Surrogate-model predictions

- cubic La(100)/ScB$_2$(10$\bar{1}$1) stack: ML-r2SCAN+rVV10 work of separation 2.43 J/m²
- Cr$_3$C(010)/CoPt(001) stack: ML-r2SCAN+rVV10 work of separation 5.84 J/m²
- R-3m KPrO2(10-14) on Pnma GeSe(001): ML-r2SCAN+rVV10 work of separation 0.49 J/m²
- KSmS$_2$(0001)/Ba$_2$ZrO$_4$(001) stack: ML-r2SCAN+rVV10 work of separation 0.36 J/m²
- WN(10$\bar{1}$0)/MnSb(10$\bar{1}$1) stack: ML-r2SCAN+rVV10 work of separation 1.3 J/m²
- ScB$_2$(0001)/PbO(100) stack: ML-r2SCAN+rVV10 (remark: this method failed a lab check: work of separation) work of separation 0.76 J/m²
- SrAg$_5$(10$\bar{1}$0)/tetragonal YSi$_2$(001) stack: ML-r2SCAN+rVV10 work of separation 1.8 J/m²
- C2/m Ni3Sn4(20-1) on I-42d AgAlSe2(110): ML-r2SCAN+rVV10 (remark: this method failed a lab check: work of separation) work of separation 0.94 J/m²